| Crystal | Symmetry | Case | Theory | Remark | Transition level above valence band (0/-1) [eV] |
|---|---|---|---|---|---|
| cubic CdSe | #216 | point defect Va_Cd | ML-HSE06 hybrid DFT | further charges may be stable | 0.70 |